Surrogate-model predictions

Calculations on Pm-3n Nb3Sn(110) on P6/mmm TiB2(0001) with estimated r2SCAN+rVV10 yield a W_sep of 6.45 J/m^2. Calculations on the LaPd3(111)/ε-GaSe(0001) interface with estimated r2SCAN+rVV10 (remark: this method failed a lab check: work of separation) yield a W_sep of 0.72 J/m^2. With estimated r2SCAN+rVV10, we obtain for Im-3m Nb(110) on Immm Nb3B4(001) a W_sep of 4.23 J/m^2. With estimated r2SCAN+rVV10, we obtain for the nickel antimonide (0001)/SrTl(100) interface a W_sep of 2.26 J/m^2. Calculations on P-31c Ti6O(0001) on Fddd InOF(100) with estimated r2SCAN+rVV10 (remark: this method failed a lab check: work of separation) yield a W_sep of 4.29 J/m^2. Calculations on the LaMg2(110)/silver aluminum telluride (110) interface with estimated r2SCAN+rVV10 (remark: this method failed a lab check: work of separation) yield a W_sep of 1.68 J/m^2. Calculations on P63/mmc Cd(10-10) on I41md TaAs(103) with estimated r2SCAN+rVV10 yield a W_sep of 1.16 J/m^2. With estimated r2SCAN+rVV10, we obtain for the osmium(0001)/molybdenum diboride (10−14) interface (remark: this method has passed no lab check, and failed one on pairs that react) a W_sep of 4.42 J/m^2. With estimated r2SCAN+rVV10, we obtain for the diyttrium carbide (0001)/hafnium diboride (0001) interface a W_sep of 4.27 J/m^2. Calculations on P6222 NbGe2(10-10) on Pm-3m Ni3Ge(110) with estimated r2SCAN+rVV10 yield a W_sep of 4.36 J/m^2. Calculations on the molybdenum(111)/ε-GaSe(0001) interface with estimated r2SCAN+rVV10 (remark: this method failed a lab check: work of separation) yield a W_sep of 1.24 J/m^2. With estimated r2SCAN+rVV10, we obtain for the Ru5Si3(100)/strontium titanate (100) interface (remark: this method failed a lab check: work of separation) a W_sep of 1.88 J/m^2.